Estimated by a model fitted to DFT

compound	space group	system	theory	remark	result
β-Si3N4	P63/m	K at an interstitial site as a nearest neighbour of a single Fe interstitial	ML-estimated HSE06	shallow levels aren't counted	(+1/-1) level measured from the valence band maximum 4.42 eV
sapphire (Al2O3)	-	complex of the Li_Al substitutional defect and substitutional Ge on the Al site at nearest-neighbour separation	surrogate HSE06	shallow levels aren't counted	ε(-1/-3) referenced to the valence band edge 6.52 eV
hafnon, HfSiO4	-	Ti_Hf-N_i complex	surrogate HSE06	shallow levels aren't counted	E(-2/-3) − E_VBM 5.45 eV
4H-SiC	P63mc	substitutional magnesium on the carbon sublattice next to nitrogen on the carbon site	ML-estimated HSE06	shallow levels aren't counted	location of ε(+1/0) above the valence band edge 1.11 eV
wurtzite GaN	-	one Sn atom in place of a host Ga atom and an extra Ni atom between lattice sites side by side	ML-HSE06	shallow levels aren't counted	ε(+2/+1) referenced to the valence band edge 1.21 eV
rutile SnO2	-	Sr substituting for Sn and a single Li interstitial side by side	surrogate HSE06	shallow levels aren't counted	ε(0/-1) − E_V 0.82 eV
bixbyite Y2O3	-	P substituting for Y in the first coordination shell of one Si atom in place of a host Y atom	surrogate HSE06	shallow levels aren't counted	+4/+3 level relative to the VBM 0.17 eV
beta-Ga2O3	C2/m	nearest-neighbor pair of Ca on the Ga site and a B_Ga substitution	ML-HSE06	shallow levels aren't counted	E(+1/0) − E_VBM 0.66 eV
zinc-blende GaAs	-	O on As's site next to Y on Ga's site	ML-HSE06	shallow levels aren't counted	transition level above valence band (+1/-1) 0.89 eV
monoclinic ZrO2	-	interstitial C and the K_i defect side by side	ML-HSE06	shallow levels aren't counted	thermodynamic +5/+2 level above the valence band 2.63 eV
rock-salt MgO	-	complex of a Fe_Mg substitution and Li substituting for Mg	ML-estimated HSE06	shallow levels aren't counted	transition level above valence band (-1/-2) 6.46 eV
rutile GeO2	P42/mnm	Nb at a site normally held by Ge directly beside an extra H atom between lattice sites	ML-estimated HSE06	shallow levels aren't counted	(+2/0) level measured from the valence band maximum 3.55 eV
cuprite (Cu2O)	-	1NN complex of substitutional Hf on the Cu site with Ti occupying one Cu site	estimated HSE06	shallow levels aren't counted	transition level above valence band (+2/+1) 1.1 eV
Hf0.5Zr0.5O2 in hafnia's polar orthorhombic form, with Hf and Zr in alternate (001) planes	-	Ta on Zr's site next to a vacancy of Zr	surrogate HSE06	shallow levels aren't counted	+1/0 thermodynamic level (from VBM) 1.4 eV
tetragonal SrTiO3	I4/mcm	Se in place of one O atom paired with a H interstitial	surrogate HSE06	shallow levels aren't counted	thermodynamic +3/+1 level above the valence band 1.29 eV
alpha-quartz SiO2	P3221	complex of F at an O site and a Cr atom at an interstitial site	surrogate HSE06	shallow levels aren't counted	+2/+1 ionization level above the VBM 2.28 eV